| Crystal | Space group | Method | Result |
|---|---|---|---|
| Ca$_3$Rh$_4$Ge$_4$ | No. 71 | ML-r2SCAN | interband imaginary permittivity ε″ at 3 eV 9 |
| Cu3NbTe3Se | R3m | ML-r²SCAN+rVV10 | formation enthalpy with spin-orbit coupling -0.4 eV per atom |